Source of all values: a machine-learned model estimating the named method's output, not calculations or measurements. Some random noise has been added.

For the 1NN complex of the Sc_i defect with Ru occupying one Si site in SiGe, ordered as zinc blende (the real alloy is random), the binding energy (drop in energy from two distant neutral defects to one neutral pair) expected from estimated HSE06 is 2.0 eV.
With the estimated HSE06 functional, the incremental interstitial binding energy for an interstitial F atom added to a monovacancy with one Se substituted in its first shell in silicon (remark: all defects neutral) works out to about 2.7 eV.
Density functional theory with estimated HSE06 puts the defect-pair binding energy for Cd occupying one Si site in the first coordination shell of the Be_Si substitutional defect in SiGe (remark: all defects neutral) at about 0.8 eV.
For a cluster of two S substituted next to a vacancy in Si (Fd-3m) after capturing the Pt interstitial, the neutral-interstitial binding energy expected from estimated HSE06 is 2.77 eV.
If estimated HSE06 is used for a single Zn interstitial with the Cd_Ge substitutional defect as its nearest neighbour in SiGe, the resulting binding energy (energy released when two neutral defects form a neutral pair) is about 2.20 eV.
Evaluating the vacancy-dopant cluster binding energy (amount by which the neutral cluster lies below all its isolated neutral parts) for the dopant-decorated vacancy SGe3V in silicon with estimated HSE06 gives 4.2 eV.
For reference, the estimated HSE06 total binding energy (energy released on assembling the neutral cluster from isolated neutral defects) for the dopant-decorated vacancy Se2BV in germanium is 4.69 eV.
In this work, the pairwise binding energy for a single vanadium interstitial immediately neighbouring Sn substituting for Ge in Ge (remark: all defects neutral) at the estimated HSE06 level is 0.05 eV.
If you need the trap binding energy (last interstitial only, all species neutral, positive if trapped) for an extra Mo atom between lattice sites held at the vacancy-centred Mg4V cluster in Si, estimated HSE06 gives about 2.1 eV.
For a vacancy whose nearest neighbours include two Te and one Mg in Ge (Fd-3m), estimated HSE06 gives the full dissociation energy (cost of separating the cluster into a vacancy and individual dopants, all neutral) as 6.91 eV.
The predicted pair stabilization energy (energy saved by combining two neutral defects into a neutral complex) for a monovacancy next to Ta occupying one Ge site in germanium, using estimated HSE06, is about 2.6 eV.
Estimated overall binding energy for the Sb2GaV cluster in germanium (remark: all defects neutral) (estimated HSE06): 3.46 eV.
The short answer is that the estimated HSE06 binding energy (separated minus paired, all defects neutral) for an interstitial Fe atom immediately neighbouring the H interstitial in SiGe, ordered as zinc blende (the real alloy is random) is 1.3 eV.
